Estimated by a model fitted to DFT

[surrogate HSE06] cubic GaAs, Hf–P complex (Hf_Ga–P_Ga): pairing energy for Hf_Ga• + P_Ga× → (Hf_Ga-P_Ga)• (> 0 is attractive) = 0.34 eV
[ML-predicted HSE06] monoclinic HfO2 in P21/c, Y on Hf's site next to interstitial Be: pairing energy for neutral pair from neutral constituents (> 0 is attractive) = 3.81 eV
[estimated HSE06] zinc-blende InP in F-43m, cubic, Cd–Ti complex (Cd_In–Ti_In): pairing energy for EF at midgap (> 0 is attractive) = 0.34 eV
[estimated HSE06] HfZrO4 in Pc, monoclinic, Zr–H complex (Zr_O–H_i), atomically ordered alloy: pairing energy for Zr_O•••• + H_i• → (Zr_O-H_i)••••• (> 0 is attractive) = -0.11 eV